Surrogate-model predictions

Crystal, Space group, Case, Method, Result
beta-gallium sesquioxide, No. 12, defect pair of silicon incorporated on the gallium sublattice and interstitial cobalt, surrogate HSE, binding energy (positive if they attract) (Fermi level at mid-gap) -0.84 eV
zinc-blende ZnS, No. 216, defect pair of manganese incorporated on the zinc sublattice and a sulfur vacancy, ML-predicted HSE, binding energy (positive if they attract) (Mn_Zn(0) + v_S(0) → Mn_Zn–v_S(0)) 0.64 eV
diamond cubic elemental silicon, No. 227, defect pair of substitutional platinum and a native silicon interstitial, surrogate HSE, binding energy (positive if they attract) (Fermi level at the valence band's top) 1.42 eV
cubic Y2O3, Ia-3, Ti on Y's site next to interstitial Mn, ML-estimated HSE, binding energy (positive if they attract) (Ti_Y(+1) + Mn_i(+3) → Ti_Y–Mn_i(+4)) -0.01 eV